Estimated by a model fitted to DFT

AlP(100) (F-43m) with a Ba3SnO(111) (Pm-3m) overlayer was studied in ML-r²SCAN+rVV10 (remark: this method failed a lab check: work of separation), where its work of separation equals 1.94 J/m².

Within ML-r²SCAN+rVV10, PrCd(111) (Pm-3m) with a Ni3Si(111) (Pm-3m) overlayer is found to have a work of separation of 2.74 J/m².

Within ML-r²SCAN+rVV10, NbSi2(10-10) (P6_222) with a Zr2Si(001) (I4/mcm) overlayer is found to have a work of separation of 3.91 J/m².

B6O(0001) (R-3m) with a LaRh2(111) (Fd-3m) overlayer was studied in ML-r²SCAN+rVV10 (remark: this method failed a lab check: work of separation), where its work of separation equals 4 J/m².

Ta2GaC(0001) (P6_3/mmc) with a ScNi2(110) (Fd-3m) overlayer was studied in ML-r²SCAN+rVV10, where its work of separation equals 4.87 J/m².

Within ML-r²SCAN+rVV10, La2O2S(0001) (P-3m1) with a Li3P(0001) (P6_3/mmc) overlayer is found to have a work of separation of 1.36 J/m².

Within ML-r²SCAN+rVV10, Ti5Te4(100) (I4/m) with a Pt3Si(11-1) (C2/m) overlayer is found to have a work of separation of 1.84 J/m².

CuAl(001) (C2/m) with a Fe(110) (Im-3m) overlayer was studied in ML-r²SCAN+rVV10, where its work of separation equals 3.56 J/m².

Tm(0001) (P6_3/mmc) with a Pd2Si(0001) (P-62m) overlayer was studied in ML-r²SCAN+rVV10, where its work of separation equals 4 J/m².

ScNiSb(100) (F-43m) with an YInO3(10-10) (P6_3cm) overlayer was studied in ML-r²SCAN+rVV10, where its work of separation equals 1.86 J/m².

Within ML-r²SCAN+rVV10, Im-3m V(100) on R-3m RbSmS2(10-14) (remark: this method failed a lab check: work of separation) is found to have a work of separation of 1.69 J/m².

LiO(0001) (P6_3/mmc) with a ScCl3(0001) (R-3) overlayer was studied in ML-r²SCAN+rVV10, where its work of separation equals 0.3 J/m².

Within ML-r²SCAN+rVV10, As2Te3(001) (C2/m) with an YP(100) (Fm-3m) overlayer (remark: this method failed a lab check: work of separation) is found to have a work of separation of 0.59 J/m².

Os(10-11) (P6_3/mmc) with a Pm(0001) (P6_3/mmc) overlayer was studied in ML-r²SCAN+rVV10, where its work of separation equals 4.15 J/m².

Within ML-r²SCAN+rVV10, the Pd(111)–KCl(110) interface (remark: this method failed a lab check: a work of adhesion's change between two substrates) is found to have a work of separation of 0.65 J/m².

Within ML-r²SCAN+rVV10, NbTe4(111) (P4/mcc) with a Ta2B(101) (I4/mcm) overlayer is found to have a work of separation of 2.82 J/m².

Within ML-r²SCAN+rVV10, YGa2(0001) (P6/mmm) with a ZrRu(100) (Pm-3m) overlayer is found to have a work of separation of 3.81 J/m².

Cs2PtC2(11-20) (P-3m1) with a Zr3GeO8(001) (I-42m) overlayer was studied in ML-r²SCAN+rVV10, where its work of separation equals 0.79 J/m².

P-3m1 PtS2(0001) on P63/m Ba4Ta2O9(0001) was studied in ML-r²SCAN+rVV10, where its work of separation equals 0.32 J/m².

MoS2(0001) (P6_3/mmc) with a MoSi2(001) (I4/mmm) overlayer was studied in ML-r²SCAN+rVV10 (remark: this method failed a lab check: work of separation), where its work of separation equals 0.5 J/m².

P-3m1 SnS2(0001) on Pmn21 Cu3AsS4(010) was studied in ML-r²SCAN+rVV10, where its work of separation equals 0.35 J/m².

the Li(110)–TaC(001) interface was studied in ML-r²SCAN+rVV10 (remark: this method has passed no lab check, and failed one on pairs that react), where its work of separation equals 1.79 J/m².

AgLaOS(001) (P4/nmm) with a KDyS2(0001) (R-3m) overlayer was studied in ML-r²SCAN+rVV10, where its work of separation equals 0.99 J/m².

Within ML-r²SCAN+rVV10, the TiAl(101)–Sn-terminated Zr2SnC(0001) interface (remark: this method has passed no lab check, and failed one on pairs that react) is found to have a work of separation of 2.89 J/m².